Properties predicted by machine learning for real and hypothetical materials.

- Ag3 Cu4 Sn2 [P-62m]: ML-r²SCAN plasma frequency 6.00 eV
- Al0.375Ga0.625P/AlAs0.4375P0.5625 heterojunction on a (001) In0.4375Ga0.5625As substrate: ML-HSE06 + spin-orbit coupling (remark: this method failed a lab check) band offset CBM(AlAs0.4375P0.5625) − CBM(Al0.375Ga0.625P) -0.01 eV